Surrogate-model predictions

A Co–Co defect pair (Co_Ge–Co_i) in zinc-blende Si0.5Ge0.5 (long-range-ordered alloy) was studied in ML-HSE06 hybrid DFT (remark: shallow levels aren't counted), where its transition level above valence band (+1/0) equals 0.27 eV.